Task: estimate the ML-r2SCAN result for Ca6ZnIn8N3 (P63/mmc, hexagonal).
Answer: plasma frequency 2.52 eV

Q: What does ML-r2SCAN give for Y3AuAl3 (C2/m)?
A: The plasma frequency is 2.39 eV.